# Approximate values from a learned model (not calculations)

* Na(110)/AlF3(01−12) (rhombohedral trifluoride type): ML-r2SCAN+rVV10 (remark: this method failed a lab check) contact angle θ 24 degrees
* Al(001)/Bi2O3(−101) (bismite type): ML-r2SCAN+rVV10 (remark: this method failed a lab check) contact angle θ 93 degrees
* CoAl(110)/TiO2(001) (anatase structure): ML-r2SCAN+rVV10 (remark: this method failed a lab check) contact angle θ 117 degrees
* Na(110) on BeAl2O4(100) (olivine structure): ML-r2SCAN+rVV10 (remark: this method failed a lab check) contact angle θ 0 degrees